ML estimates for real and hypothetical materials:

cubic CeSb3O6 [P2_13, no. 198] by an ML model of an optimally tuned hybrid with spin-orbit coupling → predicted Eg 3.1 eV
LiBe2AlO4 [Pmn21] by ML-HSE06 → predicted Eg 8.3 eV
Rb4Ag3ScF12 [Im-3] by ML-HSE06 → predicted Eg 0.0 eV
triclinic Ga2CuLiAs4 [P-1, no. 2] by ML-HSE06 → predicted Eg 0.8 eV
orthorhombic Ag5SbS4 [Cmc2_1, no. 36] by ML-DD-r2SCANH with spin-orbit coupling → predicted Eg 1.6 eV
orthorhombic Ta3LaO9 [Amm2, no. 38] by ML-GW (G₀W₀@r2SCAN) → predicted Eg 4.3 eV
monoclinic Ti2Dy5BO13 [Pm, no. 6] by ML-HSE06 (remark: 4f levels left out) → predicted Eg 4.9 eV
monoclinic Ti4DyGdO11 [P2_1/c, no. 14] by ML-HSE06 (remark: 4f levels left out) → predicted Eg 4.7 eV
trigonal TiZrGeO6 [P321, no. 150] by ML-HSE06 → predicted Eg 4.5 eV
hexagonal Na2Si2 [P6_3/mmc, no. 194] by ML-HSE06 → predicted Eg 1.0 eV
trigonal CSb2O6 [P312, no. 149] by ML-HSE06 → predicted Eg 3.4 eV
orthorhombic Sn2GaScNa2O8 [Pnma, no. 62] by ML-DD-RSH-CAM with spin-orbit coupling → predicted Eg 5.8 eV
rhombohedral PdNiO3 [R-3, no. 148] by ML-HSE06 → predicted Eg 2.8 eV
rhombohedral TmCsTe2 [R-3m, no. 166] by ML-HSE06 (remark: 4f levels left out) → predicted Eg 1.9 eV
rhombohedral NiBiNaSO6 [R3, no. 146] by ML-HSE06 → predicted Eg 4.4 eV
cubic Ni4Cu3CoO12 [Im-3, no. 204] by ML-HSE06 → predicted Eg 0.0 eV
orthorhombic TiMgYS4 [Imma, no. 74] by ML-HSE06 with spin-orbit coupling → predicted Eg 1.7 eV
Ba3CrPu2O9 [C2/m] by ML-HSE06 → predicted Eg 2.4 eV
orthorhombic PdCa2Si [Cmm2, no. 35] by ML-HSE06 → predicted Eg 0.0 eV
orthorhombic BiSeBr [Pnma, no. 62] by ML-GW (G₀W₀@r2SCAN) → predicted Eg 2.4 eV
monoclinic Ba2AsH [P2_1/c, no. 14] by ML-HSE06 → predicted Eg 1.8 eV
SrCrNb2N4 [Cmcm] by ML-HSE06 → predicted Eg 0.0 eV
monoclinic InO6 [C2, no. 5] by ML-HSE06 → predicted Eg 1.7 eV
monoclinic Ga2Ta4CaSe18S4 [P2_1/c, no. 14] by ML-HSE06 → predicted Eg 1.6 eV